Estimated by a model fitted to DFT

* cubic C (space group Fd$\bar{3}$m, no. 227), migration of the vanadium interstitial, diamond-cubic, q=+3: ML-estimated r2SCAN meta-GGA migration barrier 2.5 eV